Estimated by a model fitted to DFT

| compound | method | remark | work of separation [J/m²] |
|---|---|---|---|
| Ti-terminated Ti5Si3(0001) covered by Pb(111) | ML-estimated r2SCAN+rVV10 | this method has passed no lab check, and failed one on pairs that react | 1.9 |